Estimates from a network trained on simulations for real and hypothetical materials.

Q: What does ML-r²SCAN give for LaPdAl5 (space group P4/mmm)?
A: The interband ε2 (2 eV) is 23.

Task: estimate the ML-r²SCAN result for ordered CoGa0.5In0.5 (space group P2_1).
Answer: interband ε2 (2 eV) 20

Task: estimate the ML-r²SCAN result for CaLa2CBi (space group P4/mmm).
Answer: interband ε2 (2 eV) 7

Task: estimate the ML-r²SCAN result for Ta3Si4 (space group Cmcm).
Answer: interband ε2 (2 eV) 21

Q: What does ML-r²SCAN give for Fe2PtB2 (space group I4_1/amd)?
A: The interband ε2 (2 eV) is 21.

Q: What does ML-r²SCAN give for Sr2RhCu3Sb4 (space group P-4m2)?
A: The interband ε2 (2 eV) is 8.

Task: estimate the ML-r²SCAN result for Ca2Pt7AlAs3 (space group I-4m2).
Answer: interband ε2 (2 eV) 22

Task: estimate the ML-r²SCAN result for YCo4S8 (space group R-3m).
Answer: interband ε2 (2 eV) 12

Task: estimate the ML-r²SCAN result for LaCaPdGe (space group P4mm).
Answer: interband ε2 (2 eV) 16

Q: What does ML-r²SCAN give for Ca8Y4Zn9 (space group Cmmm)?
A: The interband ε2 (2 eV) is 11.

Q: What does ML-r²SCAN give for Au2Bi8Ga (space group C2/m)?
A: The interband ε2 (2 eV) is 24.

Q: What does ML-r²SCAN give for CaSc6Zn4Fe2Ag8 (space group R3m)?
A: The interband ε2 (2 eV) is 14.

Q: What does ML-r²SCAN give for Cu3Te4 (space group C2/m)?
A: The interband ε2 (2 eV) is 9.

Task: estimate the ML-r2SCAN+rVV10 result for Ag2PdSnTe4 (space group I-42m).
Answer: interband ε2 (2 eV) 4.7

Task: estimate the ML-r²SCAN result for Sc5Rh4Mg (space group P4/mmm).
Answer: interband ε2 (2 eV) 11

Task: estimate the ML-r²SCAN result for Hf4ZnGa10Pd (space group P4mm).
Answer: interband ε2 (2 eV) 31

Q: What does ML-r²SCAN give for CeTb5Zn4 (space group Pmma)?
A: The interband ε2 (2 eV) is 19.

Q: What does ML-r²SCAN give for HoY3B24 (space group Pmmn)?
A: The interband ε2 (2 eV) is 1.0.

Task: estimate the ML-r²SCAN result for TmCr2 (space group Imma).
Answer: interband ε2 (2 eV) 19

Q: What does ML-r²SCAN give for La2Mo2C3 (space group P2_1/c)?
A: The interband ε2 (2 eV) is 16.

Q: What does ML-r²SCAN give for Nb2ZnSbMo2Ir2Pt8 (space group Pmmm)?
A: The interband ε2 (2 eV) is 35.

Task: estimate the ML-r²SCAN result for Pt3In7 (space group Im-3m).
Answer: interband ε2 (2 eV) 28

Q: What does ML-r²SCAN give for Pu3Al2Cd2Ga4 (space group Imm2)?
A: The interband ε2 (2 eV) is 26.

Q: What does ML-r²SCAN give for YIrCuGe2 (space group I-4m2)?
A: The interband ε2 (2 eV) is 11.

Task: estimate the ML-r2SCAN+rVV10 result for BaSr2Zn2 (space group Cmc2_1).
Answer: interband ε2 (2 eV) 8

Task: estimate the ML-r²SCAN result for V5Ti4 (space group I4/mmm).
Answer: interband ε2 (2 eV) 19

Task: estimate the ML-r²SCAN result for Sc2HfW9 (space group P4/mmm).
Answer: interband ε2 (2 eV) 23

Q: What does ML-r2SCAN+rVV10 give for Y10N3Bi4 (space group I4/mmm)?
A: The interband ε2 (2 eV) is 4.7.

Q: What does ML-r²SCAN give for SrPd9Si5 (space group P6_3/mmc)?
A: The interband ε2 (2 eV) is 16.

Task: estimate the ML-r²SCAN result for Sr8Ni8Ge16PdPt7 (space group P-4).
Answer: interband ε2 (2 eV) 13

Q: What does ML-r²SCAN give for LaSc2Pd2 (space group P4/mbm)?
A: The interband ε2 (2 eV) is 16.

Task: estimate the ML-r2SCAN+rVV10 result for Tl10Ag3Te12 (space group I4/mmm).
Answer: interband ε2 (2 eV) 14